Properties predicted by machine learning for materials that may not exist (not calculations):

Ir2TiGe (I4/mmm) by ML-r²SCAN → predicted band gap Eg 0.00 eV
Al5C3N(0001)/BeTe(110) heterointerface by ML-r²SCAN+rVV10 with HSE06 band edges → valence band offset (Al5C3N relative to BeTe) 0.39 eV
BaSiP (Pnma), neutral P vacancy defect (Vac_P), P-rich growth conditions by ML-r²SCAN → ΔEf 1.89 eV
Y2Au2Al (C2/m) by ML-r²SCAN → E_form -0.85 eV/atom
(ZnO)0.824(La2O3)0.176 glass by ML-r²SCAN (remark: a learned potential made the glass) → form. energy -2.23 eV/atom
Pb2BeSi2O7 (C2/c) by ML-r²SCAN → E_form -2.45 eV/atom
GeSe3S (Pmmn) by ML-r²SCAN → ħω_p 2.30 eV
Zn2W3O8 (P6_3mc) by ML-HSE → predicted band gap Eg 2.98 eV
PoBr4 (I4_1/amd) by ML-r²SCAN → hole mass 2.03 m0
Ia-3 Sc2O3(110) on F-43m InP(110) by ML-r²SCAN+rVV10 with HSE06 band edges → valence band offset (Sc2O3 relative to InP) -2.20 eV
Zn2TiWN4 (P6_3/mmc) by ML-r²SCAN → incompressibility 246 GPa
Y11Ta5O28 (Pm) by ML-r²SCAN → hole mass 2.94 m0